Machine-learning estimates, not calculations

With surrogate r2SCAN, we obtain for interstitially diffusing Sb [+1] in BeO [P63mc] (wurtzite) an energy barrier for diffusion (excluding formation) of 1.54 eV.
With ML-estimated HSE06, we obtain for interstitially diffusing Si, q = -2 in Cu2O [Pn-3m] (cuprite) a migration barrier of 0.91 eV.
Calculations on the K_C-P_C complex in diamond with ML-estimated HSE06 (remark: shallow levels aren't counted) yield a CBM-referenced depth of ε(0/-1) of 2.57 eV.
With ML-HSE06, we obtain for the Ga monovacancy in the first coordination shell of Ca on the Ga sublattice in beta-Ga2O3 a fixed-charge binding energy (q = -3) of -0.2 eV.
Calculations on B-site Cd with an adjacent B vacancy carrying total charge -4 in cubic BN with ML-r2SCAN yield a migration enthalpy of 3.26 eV.
With surrogate HSE06, we obtain for the C_O-Re_Si complex in Si2N2O [Cmc21] (remark: shallow levels aren't counted) a -2/-3 transition level relative to the CBM (downward) of 0.27 eV.
With ML-HSE06, we obtain for a complex of substitutional indium on the hafnium sublattice and oxygen in place of one hafnium atom in monoclinic HfO2 a pair binding energy (In_Hf(-1) + O_Hf(+1) → In_Hf–O_Hf(0)) of 0.53 eV.
Calculations on a nearest-neighbor pair of Li in place of one Ga atom and Al on the Zn site in crystalline InGaZnO4, with Ga and Zn ordered in rows with estimated HSE06 yield a pair binding energy for a Fermi level at the conduction band's bottom of 0.87 eV.
With ML-HSE06, we obtain for Mg at a Zn site next to a Be interstitial in ZnTe [F-43m] a pair binding energy for a Fermi level at mid-gap of 0.12 eV.
With estimated HSE06, we obtain for a nearest-neighbor pair of a Sr_Sn substitution and a P_O substitution in rutile SnO2 (remark: shallow levels aren't counted) a transition level above valence band (+4/+3) of 1.07 eV.
Calculations on the -4 state of Zr-site Ge with an adjacent Zr vacancy in ZrO2 (tetragonal) with surrogate r2SCAN yield a long-range migration barrier of 2.67 eV.
With estimated HSE06, we obtain for As on O's site next to K on Sn's site in tetragonal SnO (remark: shallow levels aren't counted) a 0/-1 level relative to the VBM of 0.39 eV.
With estimated HSE06, we obtain for C replacing an Al atom paired with an I atom occupying an O site in θ-Al2O3 a defect-pair binding energy for C_Al(+1) + I_O(+1) → C_Al–I_O(+2) of 0.95 eV.
With ML-estimated HSE06, we obtain for As interstitial [+2] in 3C-SiC a migration enthalpy of 2.59 eV.
With ML-estimated HSE06, we obtain for Ca in place of one In atom paired with Ge in place of one In atom in bixbyite In2O3 a fixed-charge binding energy (q = 0) of 0.55 eV.
With surrogate r2SCAN, we obtain for S on P moving with a neighbouring V_P carrying total charge -2 in zinc-blende InP an activation energy for migration of 2.28 eV.
With ML-predicted HSE06, we obtain for Ba substituting for W with a single Cl atom replacing S as its nearest neighbour in tungstenite (WS2) [P63/mmc] a pair binding energy for a Fermi level at the valence band's top of 1.01 eV.
With ML-HSE06, we obtain for gallium migration by the interstitial mechanism in HfSiO4 [I41/amd] (zircon-type, charge -1) a migration barrier of 0.47 eV.
Calculations on the 1NN complex of a single La atom replacing Si with interstitial N in β-Si3N4 with surrogate HSE06 yield a binding energy of the neutral pair of 2.1 eV.
With surrogate r2SCAN, we obtain for interstitial Zr with charge +4 in garnet Y3Al5O12 a kinetic barrier to long-range diffusion of 1.52 eV.
Calculations on a complex of a Re atom occupying a W site and a Cu atom at an interstitial site in 2H-WSe2 [P63/mmc] with estimated HSE06 yield a binding energy, neutral complex from neutral partners of 0.52 eV.
Calculations on a single Ag atom replacing Cd next to the Si-on-Te substitution in zinc-blende CdTe [F-43m] with ML-HSE06 yield a binding energy (positive if they attract) (Fermi level at mid-gap) of 0.16 eV.
Calculations on a nearest-neighbor pair of a Co_i interstitial and substitutional N on the O sublattice in C-type Y2O3 with estimated HSE06 yield a binding energy (positive if they attract) (N_O(-1) + Co_i(+1) → N_O–Co_i(0)) of 0.77 eV.
Calculations on a complex of a magnesium atom occupying a silicon site and a Na_i interstitial in α-quartz SiO2 [P3221] with ML-HSE06 (remark: shallow levels aren't counted) yield a location of ε(+1/0) above the valence band edge of 1.46 eV.